Estimates, from a fitted model

Columns: ML-estimated direct energy gap [eV]; ML-estimated enthalpy of formation [eV/atom]; ML-estimated band gap [eV]; ML-estimated highest phonon frequency ω_max [cm^-1]; ML-estimated bulk modulus [GPa]
Rb<sub>2</sub>AgBiBr<sub>2.96</sub>I<sub>3.04</sub> = 2.29, -1.06, 2.0, 170, 20.3
Na<sub>3</sub>Eu<sub>9</sub>In<sub>6</sub>GaP<sub>14</sub> = 1.07, -0.96, 0.69, 322, 51
NaInS0.93Se1.07 = 2.74, -1.02, 2.6, 262, 44.6
nickel calcium titanium oxide (Ni<sub>0.58</sub>Ca<sub>0.42</sub>TiO<sub>3</sub>) = 3.13, -2.87, 2.3, 771, 178
Ge<sub>0.93</sub>Sn<sub>0.07</sub>S = 1.54, -0.35, 1.5, 328, 34.8
BiS<sub>0.72</sub>Se<sub>0.28</sub>I = 1.48, -0.39, 1.4, 280, 23.7
C<sub>10</sub>H<sub>30</sub>Cl<sub>7</sub>N<sub>3</sub>Pb<sub>2</sub> = 4.36, -0.28, 3.7, 3303, 12.7
cadmium nickel sulfide (Cd<sub>0.65</sub>Ni<sub>0.35</sub>S) = 1.92, -0.62, 1.4, 333, 67
InI<sub>0.25</sub>Br<sub>2.75</sub> = 3.56, -1.02, 3.2, 228, 14.7
lithium bismuth iodide (LiBi<sub>2</sub>I<sub>7</sub>) = 1.92, -0.57, 1.7, 207, 14.4
rubidium nitride (Rb<sub>3</sub>N) = 0.94, 0.08, 1.1, 277, 10.1
GeS<sub>0.92</sub>Se<sub>0.08</sub> = 1.58, -0.35, 1.6, 323, 36.2
Cd2SnGeP4 = 1.71, -0.18, 1.4, 377, 72
barium europium bromide (Ba<sub>3</sub>EuBr<sub>9</sub>) = 2.95, -2.41, 3.2, 171, 25.4
HoSm2AgSe5 [Pnma] = 1.71, -1.76, 1.5, 204, 64
rhombohedral cesium gadolinium telluride (CsGdTe<sub>2</sub>) [R-3m] = 1.96, -1.61, 2.3, 145, 27.4
bismuth indium selenide (Bi<sub>1.88</sub>In<sub>0.12</sub>Se<sub>3</sub>) = 0.62, -0.32, 0.58, 181, 40.8
SrErCu0.85Ag0.15Se3 = 2.27, -1.72, 2.0, 199, 53
Ta<sub>0.67</sub>Hf<sub>0.33</sub>N<sub>0.5</sub>O<sub>1.5</sub> = 2.75, -2.81, 2.3, 866, 240
rhombohedral silver bismuth bromide (Ag<sub>2</sub>BiBr<sub>5</sub>) [R-3m] = 2.59, -0.61, 2.3, 177, 21.1
orthorhombic BrO<sub>3</sub> [Fdd2] = 4.19, 0.03, 3.8, 979, 13.6
barium iron sulfide (Ba<sub>3</sub>Fe<sub>4</sub>S<sub>7</sub>) = 0.62, -1.36, 0.32, 370, 49.7
orthorhombic SnS<sub>0.94</sub>Se<sub>0.06</sub> [Pnma] = 1.27, -0.52, 1.1, 279, 35.2
Mn<sub>2</sub>B<sub>2</sub>C<sub>10</sub>I<sub>2</sub>O<sub>11</sub> = 3.99, -0.97, 3.9, 2190, 27.6
Co(GeP)3 = 1.04, -0.25, 0.9, 395, 100
SnICl = 2.92, -0.81, 3.1, 219, 21.5
TmCu4Se4 = 1.17, -0.73, 0.78, 229, 65
Zn2Si0.4Ge1.6AsP3 [C2] = 2.07, -0.28, 1.9, 453, 79
sodium potassium carbide (Na<sub>0.94</sub>K<sub>0.06</sub>C) = 4.67, 0.04, 4.3, 1843, 25.4
CuSnNCl3 = 2.32, -0.58, 1.9, 820, 21.0